# Output of a DFT surrogate for materials that may not exist (not first-principles results)

According to ML-PBEsol, Ni6Pd5Ga (P2/m) has a phonon-limited resistivity at 300 K of 5.8 μΩ cm.
According to ML-r2SCAN+rVV10 with HSE06 band edges, aluminum (110) deposited on potassium lanthanum sulfide (10-14) (remark: this method failed a lab check) has an electron barrier of 0.72 eV.
At the ML model of a dielectric-dependent hybrid + spin-orbit coupling level, the BaZr0.5Ti0.5O3/Ba0.5Pb0.5TiO3 heterojunction, coherently strained to (001)-oriented BaZrO3 (remark: this method failed a lab check) shows an electron barrier from the first layer into the second of -0.77 eV.
At the ML-HSE06 + spin-orbit coupling level, the AlGaSb (Al fraction 0.6875)/Hg0.4375Zn0.125Mg0.4375Se heterojunction, coherently strained to (110)-oriented InP (remark: this method failed a lab check) shows an electron barrier from the first layer into the second of -0.80 eV.